| Formula | Space group | Method | Resistivity times mean free path along best axis [×10⁻¹⁶ Ω m²] |
|---|---|---|---|
| In₅PdMg₂ | Cmcm | ML-r2SCAN | 12.6 |
| PdRhAs | P4/nmm | ML-r2SCAN | 31.1 |
| In₂Rh₂Ca | Fmmm | ML-r2SCAN | 46.1 |
| GaPdZr₂ | P4/mmm | ML-r2SCAN | 10.2 |
| CaYPd6 | Amm2 | ML-r2SCAN | 15.5 |
| W₅Cr₂ | C2/m | ML-r2SCAN | 10.4 |
| Y2Pd7Pt8Rh3 | Fmm2 | ML-r2SCAN | 10.1 |
| Pt₂HgGa₉Ba₁₂ | I4/m | ML-r2SCAN | 41.7 |